Compound	Space group	System	Functional	Remark	Result
praseodymium niobate	Cmc2_1, No. 36	-	ML-r²SCAN	-	total (electronic + ionic) dielectric constant 49.3
LiLuO2	R-3m	neutral O vacancy, O-rich	ML-r²SCAN	-	formation energy 7.20 eV
amorphous Zn33Ga27Si25Ni15 oxide	-	-	ML-r2SCAN+rVV10	a learned potential made the glass	formation energy per atom (E_form) -2.14 eV/atom
amorphous 21.2Y2O3-40HfO2-38.8MgO (mol%)	-	-	ML-r2SCAN+rVV10	a learned potential made the glass	mass density ρ_m 6.31 g cm⁻³
Tb3CoTlO7	P6_3, No. 173	-	ML-r²SCAN	-	effective hole mass 5.7 m₀
Cs9Gd2V6BiO24	Pmc21	(101) surface	ML-r²SCAN	-	surface energy γ 0.38 J m-2
gold(001)/molybdenum mononitride (10−10)	-	-	ML-r2SCAN+rVV10	this method failed a lab check	work of separation 1.83 J m-2
MgZnCl4(110)	I4_1cd, No. 110	-	ML-r²SCAN	-	surface energy γ 0.20 J m-2